{"formula": "Ca2GaTaO6", "sg": "Fm-3m", "case": "Ga and Ta on each other's sites, charge: 0", "xc": "ML-r²SCAN", "energy cost of swapping two nearby atoms [eV]": 0.78}
{"formula": "rubidium aluminate (RbAlO2)", "sg": "#122", "case": "V_O[0] center, O-rich", "xc": "ML-r²SCAN", "formation energy E_f [eV]": 6.61}
{"formula": "Pd", "sg": "Fm-3m", "case": "dilute W solute", "xc": "ML-r²SCAN", "solution enthalpy referenced to the pure solute element [eV]": -0.84}
{"formula": "ZnCl2", "sg": "P42/nmc", "xc": "ML-r²SCAN and r²SCAN+rVV10", "high-frequency dielectric constant ε∞": 3.07}